{"formula": "Ir(001) on MgCO3(10−14) (calcite structure)", "xc": "ML-r2SCAN+rVV10", "remark": "this method failed a lab check", "work of separation [J/m²]": 0.7}
{"formula": "Al(111)/In2O3(0001) (corundum structure)", "xc": "ML-r2SCAN+rVV10", "remark": "this method failed a lab check", "work of separation [J/m²]": 1.5}
{"formula": "Cd(0001)/Li2O(111) (antifluorite structure)", "xc": "ML-r2SCAN+rVV10", "remark": "this method failed a lab check", "work of separation [J/m²]": 0.4}
{"formula": "Ba(110)/Ga-terminated Ti2GaC(0001) (211 MAX structure)", "xc": "ML-r2SCAN+rVV10", "remark": "this method failed a lab check", "work of separation [J/m²]": 1.8}
{"formula": "Os(0001)/VC(110) (rock salt structure)", "xc": "ML-r2SCAN+rVV10", "remark": "this method failed a lab check", "work of separation [J/m²]": 5.5}
{"formula": "Ta(110)/Nb2C(01−11) (anti-CdI2 structure)", "xc": "ML-r2SCAN+rVV10", "remark": "this method failed a lab check", "work of separation [J/m²]": 4.5}
{"formula": "Rh(111)/TiAl-terminated Ti3AlN(111) (antiperovskite structure)", "xc": "ML-r2SCAN+rVV10", "remark": "this method failed a lab check", "work of separation [J/m²]": 6.1}
{"formula": "Sn(100)/Mo2C(111) (ζ-Fe2N structure)", "xc": "ML-r2SCAN+rVV10", "remark": "this method failed a lab check", "work of separation [J/m²]": 2.5}
{"formula": "Ir(111)/Al-terminated Nb2AlC(0001) (211 MAX structure)", "xc": "ML-r2SCAN+rVV10", "remark": "this method failed a lab check", "work of separation [J/m²]": 5.0}
{"formula": "La(111) on Si-ended Ti3SiC2(0001) (312 MAX structure)", "xc": "ML-r2SCAN+rVV10", "remark": "this method failed a lab check", "work of separation [J/m²]": 3.2}
{"formula": "Sb(0001)/O-terminated PdCoO2(0001) (delafossite structure)", "xc": "ML-r2SCAN+rVV10", "remark": "this method failed a lab check", "work of separation [J/m²]": 1.5}
{"formula": "Al(001) on RuB2(110) (ruthenium diboride structure)", "xc": "ML-r2SCAN+rVV10", "remark": "this method failed a lab check", "work of separation [J/m²]": 3.0}
{"formula": "Ta(110)/Pt2Si(101) (ThH2 structure)", "xc": "ML-r2SCAN+rVV10", "remark": "this method failed a lab check", "work of separation [J/m²]": 4.1}
{"formula": "Ir(111)/Sr-terminated SrSnO3(010) (orthorhombic perovskite structure)", "xc": "ML-r2SCAN+rVV10", "remark": "this method failed a lab check", "work of separation [J/m²]": 0.9}
{"formula": "Na(110)/YB2(10−11) (aluminium diboride structure)", "xc": "ML-r2SCAN+rVV10", "remark": "this method failed a lab check", "work of separation [J/m²]": 1.0}
{"formula": "Na(110)/Mo2B(101) (CuAl2 structure)", "xc": "ML-r2SCAN+rVV10", "remark": "this method failed a lab check", "work of separation [J/m²]": 1.5}